Machine-learning estimates, not calculations

## GaP [F-43m], Ca migration by the interstitial mechanism, zinc-blende, charge +2
ML-r2SCAN meta-GGA results
migration barrier: 1.44 eV

## zirconium orthosilicate [I4_1/amd], vacancy-assisted diffusion of substitutional sulfur on oxygen sites, zircon-type, charge state +2
ML-predicted r2SCAN meta-GGA results
migration barrier: 2.32 eV

## silicon carbide [P6_3mc], Ta_i migration, 4H, charge state +3
ML-predicted r2SCAN meta-GGA results
migration barrier: 2.15 eV

## magnesia [Fm-3m], Mn_i migration, rock-salt, charge state 0
estimated r2SCAN meta-GGA results
migration barrier: 0.26 eV

## titanium mononitride [Fm-3m], vacancy-assisted diffusion of substitutional molybdenum on nitrogen sites, rock-salt
estimated r2SCAN meta-GGA results
migration barrier: 3.71 eV

## silicon [Fd-3m], vacancy-assisted diffusion of substitutional selenium on silicon sites, diamond-cubic, charge state -1
surrogate r2SCAN meta-GGA results
migration barrier: 1.62 eV

## gallium antimonide [F-43m], Ti_i migration, zinc-blende, charge state +2
ML-r2SCAN meta-GGA results
migration barrier: 1.13 eV

## cadmium telluride [F-43m], S_i migration, zinc-blende, charge state +1
ML-r2SCAN meta-GGA results
migration barrier: 0.58 eV

## zinc(II) selenide [F-43m], C_i migration, zinc-blende, charge state +4
estimated r2SCAN meta-GGA results
migration barrier: 1.46 eV

## scandium(III) oxide [Ia-3], Hf_i migration, bixbyite, charge state +4
estimated r2SCAN meta-GGA results
migration barrier: 2.17 eV

## zirconium oxide [P2_1/c], vacancy-assisted diffusion of substitutional tellurium on oxygen sites, monoclinic, charge state +2
surrogate HSE06 hybrid DFT results
migration barrier: 2.74 eV

## germanium [Fd-3m], vacancy-assisted diffusion of substitutional chlorine on germanium sites, diamond-cubic, charge state -1
surrogate r2SCAN meta-GGA results
migration barrier: 1.65 eV

## stannic oxide [P4_2/mnm], vacancy-assisted diffusion of substitutional manganese on tin sites, rutile, charge state -3
ML-estimated HSE06 hybrid DFT results
migration barrier: 3.15 eV

## zinc(II) oxide [P6_3mc], Co_i migration, wurtzite, charge state +3
surrogate r2SCAN meta-GGA results
migration barrier: 1.15 eV

## germanium oxide [P4_2/mnm], W_i migration, rutile, charge state +4
ML-estimated HSE06 hybrid DFT results
migration barrier: 1.79 eV

## hafnium orthosilicate [I4_1/amd], Mn_i migration, zircon-type, charge state +2
surrogate r2SCAN meta-GGA results
migration barrier: 0.45 eV

## dicopper oxide [Pn-3m], N_i migration, cuprite, charge state +3
ML-predicted r2SCAN meta-GGA results
migration barrier: 0.76 eV

## ordered In0.5Ga0.5As [P-4m2], Ru_i migration, ordered zinc-blende, charge state +1
ML-estimated r2SCAN meta-GGA results
migration barrier: 0.54 eV

## yttrium trifluoride [Pnma], vacancy-assisted diffusion of substitutional tellurium on fluorine sites, orthorhombic, charge state +2
ML-estimated r2SCAN meta-GGA results
migration barrier: 1.71 eV

## indium sesquioxide [Ia-3], vacancy-assisted diffusion of substitutional niobium on indium sites, bixbyite, charge state -3
ML-predicted r2SCAN meta-GGA results
migration barrier: 2.83 eV

## YOF [R-3m], Te migration by the interstitial mechanism, rhombohedral, charge +2
ML-HSE06 hybrid DFT results
migration barrier: 1.85 eV

## aluminium oxide [R-3c], S_i migration, corundum, charge state 0
ML-estimated r2SCAN meta-GGA results
migration barrier: 1.37 eV

## HfZrO4 [Pc], Ta migration by the interstitial mechanism, ordered ferroelectric, charge +5
ML-predicted HSE06 hybrid DFT results
migration barrier: 2.54 eV

## Au [Fm-3m], vanadium migration by the vacancy mechanism, fcc, on Au's site, paired with a vacancy of Au
ML-r2SCAN meta-GGA results
migration barrier: 0.63 eV

## titania [I4_1/amd], vacancy-assisted diffusion of substitutional silicon on oxygen sites, anatase, charge state 0
surrogate r2SCAN meta-GGA results
migration barrier: 2.32 eV

## aluminum nitride [P6_3mc], Cr_i migration, wurtzite, charge state +1
estimated r2SCAN meta-GGA results
migration barrier: 2.04 eV

## Si2N2O [Cmc21], Se migration by the vacancy mechanism, orthorhombic, on N's site, paired with a vacancy of N, charge 0
surrogate HSE06 hybrid DFT results
migration barrier: 4.97 eV

## lanthanum aluminum oxide [R-3c], B_i migration, rhombohedral, charge state +1
surrogate r2SCAN meta-GGA results
migration barrier: 1.51 eV

## Y2O3 [Ia-3], N migration by the interstitial mechanism, bixbyite, charge -1
estimated r2SCAN meta-GGA results
migration barrier: 1.44 eV

## hafnium dioxide [P2_1/c], Cr_i migration, monoclinic, charge state +2
ML-predicted r2SCAN meta-GGA results
migration barrier: 3.02 eV

## beryllia [P6_3mc], Ti_i migration, wurtzite, charge state +4
estimated r2SCAN meta-GGA results
migration barrier: 2.3 eV

## nickel monosilicide [Pnma], vacancy-assisted diffusion of substitutional palladium on silicon sites, orthorhombic
ML-predicted r2SCAN meta-GGA results
migration barrier: 1.74 eV